Surrogate-model predictions

- α-quartz SiO2, C_O substitutional defect paired with Re occupying one Si site at nearest-neighbour distance: ML-HSE06 fixed-charge binding energy (q = -2) 1.59 eV
- α-Al2O3, P on O's site next to interstitial F: ML-estimated HSE06 binding energy associated with P_O(+2) + F_i(0) → P_O–F_i(+2) 3.53 eV
- beta-Ga2O3 [C2/m], extra Be atom between lattice sites and the Zn-on-Ga substitution side by side: estimated HSE06 binding energy (positive if they attract) (Zn_Ga(-1) + Be_i(+2) → Zn_Ga–Be_i(+1)) 1.29 eV
- BN [F-43m], beryllium atom occupying a boron site next to cadmium on the boron site: surrogate HSE06 pair binding energy for a Fermi level at the valence band's top 1.13 eV
- monoclinic HfO2, P_O-Zr_Hf complex: ML-HSE06 binding energy with pair and constituents neutral 0.06 eV
- 2H-AlN, Re_Al substitution paired with interstitial Fe: ML-HSE06 binding energy of the pair in charge state -2 1.17 eV
- monoclinic ZrO2 [#14], fluorine at an interstitial site adjacent to vanadium at an interstitial site: ML-predicted HSE binding energy for F(i) (q = -1) + vanadium(i) (q = +1) → (F(i)-vanadium(i)) (q = 0) (positive means attraction) 0.54 eV
- zinc-blende ZnS [F-43m], In on Zn's site next to Sn on Zn's site: estimated HSE06 complex binding energy with E_F at the conduction band's bottom 0.61 eV
- hexagonal GaN, complex of Sn on the Ga site and substitutional Ti on the Ga sublattice: ML-HSE06 binding energy when E_F lies at the conduction band's bottom 0.05 eV
- zinc-blende GaAs [F-43m], one Na atom in place of a host Ga atom directly beside one La atom in place of a host Ga atom: ML-predicted HSE06 binding energy of the pair in charge state -2 0.04 eV
- C [Fd-3m], As on C's site next to interstitial vanadium (V, which isn't a vacancy): ML-estimated HSE06 binding energy E_b (As_C× + vanadium_i′ -> (As_C-vanadium_i)′, positive if bound) 2.94 eV
- 4H-SiC, interstitial Mn beside Cl replacing a Si atom: ML-estimated HSE06 binding energy (Fermi level at mid-gap) 1.45 eV